Rough figures, taken from calculations and perturbed at random

HfZrO4 in Pc, nearest-neighbor pair of a Ta_Hf substitution and Sc on the Hf site, an ordered alloy; approximate HSE06 (remark: some electrons of Sc_Hf–Ta_Hf(-4) may be the host's own; some electrons of Sc_Hf–Ta_Hf(-5) may be the host's own); -4/-5 ionization level above the VBM 5.31 eV
4H-SiC, first-neighbour pair formed by N at a site normally held by C and an interstitial H atom; approximate HSE06; E(+2/0) − E_VBM 0.73 eV
wurtzite AlN in P63mc, substitutional Hf on the Al sublattice beside Ga in place of one Al atom; approximate HSE06; thermodynamic +1/0 level above the valence band 4.74 eV
monoclinic HfO2, V_O-H_i pair; approximate HSE06 (remark: the atom fills the vacancy); thermodynamic charge transition level (+3/+1) from the valence band 2.28 eV
crystalline InGaZnO4, with Ga and Zn ordered in rows, W on In's site next to interstitial O; approximate HSE06 (remark: the host may rearrange around W_In–O_i(0)); ε(+1/0) above the valence band maximum 2.83 eV
β-Ga2O3, substitutional Mg on the Ga site in the first coordination shell of one C atom in place of a host O atom; approximate HSE06 (remark: the host may rearrange around C_O–Mg_Ga(+3)); transition level above valence band (+3/+2) 2.4 eV
monoclinic ZrO2, complex of the Nb_Zr substitutional defect and the N-on-O substitution at nearest-neighbour separation; approximate HSE06 (remark: N_O–Nb_Zr(+6) may not be converged; N_O–Nb_Zr(+5) may not be converged); +6/+5 level, VBM-referenced 0.83 eV
alpha-Al2O3 in R-3c, nearest-neighbour configuration of a single H interstitial and a single C atom replacing Al; approximate HSE06 (remark: C_Al–H_i(+2) may not be converged); +2/0 ionization level above the VBM 3.57 eV